Machine-learning estimates for materials that may not exist (not calculations).

ML-r2SCAN+U+rVV10 run on Mg2NiCl6 [C2/m] finished: effective mass of holes = 2.61 m_0